Ga3Pb4P7 (10-1) surface [C2/m]
functional: ML-r²SCAN
specific surface energy: 0.36 J/m^2

Gd5C6Cl3 [C2/m], (010) surface
functional: ML-r²SCAN
specific surface energy: 0.70 J/m^2

ScN [P4/nmm], (001) surface
functional: ML-r2SCAN+rVV10
specific surface energy: 1.32 J/m^2

HoLuSc2O6 (210) surface [Pmc2_1]
functional: ML-r²SCAN
specific surface energy: 1.43 J/m^2

HfPdAl (013) surface [Imma]
functional: ML-r²SCAN
specific surface energy: 1.95 J/m^2

ZrS (110) surface [Pnnm]
functional: ML-r2SCAN+rVV10
specific surface energy: 1.60 J/m^2

LaY2Ge2 (100) surface [P4/nmm]
functional: ML-r2SCAN+rVV10
specific surface energy: 1.17 J/m^2

BiRuS (010) surface [P2_1/c]
functional: ML-r²SCAN
specific surface energy: 1.04 J/m^2

BaYPt2 [P4/mmm], (100) surface
functional: ML-r²SCAN
specific surface energy: 0.96 J/m^2

BaIn2 (121) surface [Imma]
functional: ML-r²SCAN
specific surface energy: 0.60 J/m^2

Ba3TmGa4Cu3F24 (100) surface [P-1]
functional: ML-r2SCAN+rVV10
specific surface energy: 0.53 J/m^2

AlGaSeS2 (100) surface [Cc]
functional: ML-r²SCAN
specific surface energy: 0.47 J/m^2

MgCu4 (010) surface [Pnma]
functional: ML-r²SCAN
specific surface energy: 1.40 J/m^2

Hf4PtAl4 (31-3) surface [C2/m]
functional: ML-r²SCAN
specific surface energy: 1.96 J/m^2

LaHg (101) surface [Pmma]
functional: ML-r²SCAN
specific surface energy: 0.81 J/m^2

ScPdGa2 (010) surface [Ccc2]
functional: ML-r²SCAN
specific surface energy: 1.30 J/m^2